Estimated by a model fitted to DFT

## Al2O3 [C2/m], F migration by the interstitial mechanism, θ-phase, charge +1
ML-estimated r2SCAN results
migration barrier: 1.33 eV

## monoclinic hafnium(IV) oxide, complex of a Sn-on-Hf substitution and a Mo-on-Hf substitution
ML-predicted HSE06 results
remark: shallow levels aren't counted
transition level above valence band (0/-2): 4.49 eV

## h-boron nitride [P6_3/mmc], complex of a Mg-on-B substitution and an Ag-on-B substitution
estimated HSE06 results
binding energy (positive if they attract) (Ag_B(0) + Mg_B(0) → Ag_B–Mg_B(0)): 1.9 eV

## β-gallium sesquioxide, I–vacancy pair moving on the O sublattice, +1 charge state
ML-predicted HSE06 results
migration barrier: 3.69 eV